ScMg2Zn (Pmma) by ML-r²SCAN → free-carrier plasma frequency 4.07 eV
SrCaNbTaO6 (P1) by ML-r2SCAN+U → G 83 GPa
LiSiC2 (I4_1/a), point defect C_Si by ML-r2SCAN with HSE06 band edges (remark: further charges may be stable) → transition level ε(0/+1) measured from the VBM 0.69 eV
La5Sc4Co4 (I4/m) by ML-r²SCAN → free-carrier plasma frequency 2.01 eV
ScSn2 (I4/mmm), Sn–Sc antisite pair, charge: 0 by ML-r²SCAN → ΔE for site exchange of a nearby atom pair 2.27 eV
ScCr2 (P6_3/mmc) by ML-r²SCAN → predicted VBM–CBM gap 0.00 eV
Al0.125Ga0.875As–aluminum phosphide heterointerface, (110) orientation, at the in-plane lattice constant of GaAs by ML-HSE06+SOC (remark: this method failed a lab check) → ΔE_v (first layer relative to the second layer) 0.88 eV
Pd12AgSn3 (P4/mmm) by ML-r²SCAN → heat of formation -0.36 eV atom⁻¹
CoIn(HAsO4)(AsO4)·2H2O (P21), (10-2) surface by ML-r2SCAN+rVV10 → VBM depth below vacuum 6.26 eV
HfSn on silicon(110), with Ga segregated at the interface by ML-r2SCAN with HSE06 band edges (remark: this method failed a lab check) → electron injection barrier 0.40 eV
amorphous W53Ti47 by ML-r²SCAN (remark: a learned potential made the glass) → material density 12.10 g/cm^3
Ti2BiP3PbO14 (C2/c) by ML-r2SCAN+U (remark: without LO-TO splitting) → ω_max(Γ) 1138 cm^-1
BiGa2Se4 (P4/nnc), point defect P_Se, under the most favorable growth conditions for the defect by ML-r2SCAN+rVV10 with HSE06 band edges (remark: further charges may be stable) → midgap formation energy 0.54 eV
YPd7Te2 (I4/mmm) by ML-r²SCAN → free-carrier plasma frequency 3.56 eV
Na2BeGeCl6 (R3) by ML-HSE → predicted VBM–CBM gap 5.05 eV
holmium arsenide (100)/SrZnF4(001) by ML-r2SCAN+rVV10 (remark: this method failed a lab check) → ideal work of separation (W_sep) 1.18 J/m2